Machine-learning estimates, not calculations

formula & space group & system & method & remark & result \\
\hline
ZnGaInO4 & P2/m, no. 10 & complex formed by vanadium in an interstitial position and an indium monovacancy, an ordered alloy & estimated HSE06 & - & Eb (Fermi level at the valence band maximum, energy released on pairing) 2.75 eV \\
wurtzite GaN & P63mc & one Sn atom in place of a host Ga atom directly beside a single Nb atom replacing Ga & ML-predicted HSE06 & - & binding energy at E_F = the valence band's top -0.86 eV \\
β-Si3N4 & - & P substituting for N and the V_Si defect side by side & ML-estimated HSE06 & shallow levels aren't counted & transition level above valence band (-2/-3) 4.23 eV \\
zinc-blende ZnTe & - & Mg in interstitial configuration carrying total charge +2 & ML-estimated r2SCAN & - & activation energy for migration 0.76 eV \\
rhombohedral LaAlO3 & R-3c & Sr on Al's site next to Y on Al's site & ML-HSE06 & shallow levels aren't counted & (+2/+1) level measured from the valence band maximum 0.3 eV \\
α-Al2O3 & - & O interstitial beside a Mn interstitial & ML-HSE06 & - & energy lowering upon pairing, Mn_i(+3) + O_i(0) → Mn_i–O_i(+3) 0.74 eV \\
4H-SiC & - & N_C-Te_Si pair & ML-HSE06 & - & neutral binding energy 1.37 eV \\
argutite (GeO2) & - & Zn-on-Ge substitution and Na occupying one Ge site side by side & ML-predicted HSE06 & - & complex binding energy, Na_Ge(0) + Zn_Ge(0) → Na_Ge–Zn_Ge(0) 1.52 eV \\